Machine-learning estimates, not calculations

[ML-estimated HSE06 hybrid DFT] zinc-blende GaAs in F-43m, Hf on Ga's site next to Hf on Ga's site: binding energy (positive if they attract) (Hf_Ga(+1) + Hf_Ga(+1) + 2 e⁻ → Hf_Ga–Hf_Ga(0)) = -0.12 eV
[ML-estimated HSE06 hybrid DFT] monoclinic hafnium oxide, Fe–vacancy complex (Feᵢ–V_Hf): binding energy (positive if they attract) (v_Hf(-4) + Fe_i(+1) → v_Hf–Fe_i(-3)) = 3.07 eV
[ML-HSE06 hybrid DFT] rhombohedral lanthanum aluminate in R3̄c, Cl–Y complex (Clᵢ–Y_La): binding energy (positive if they attract) (between neutral defects) = 0.29 eV
[estimated HSE06 hybrid DFT] rutile tin dioxide, Te–Nb complex (Te_O–Nb_Sn): binding energy (positive if they attract) (Nb_Sn(+1) + Te_O(+4) → Nb_Sn–Te_O(+5)) = -0.56 eV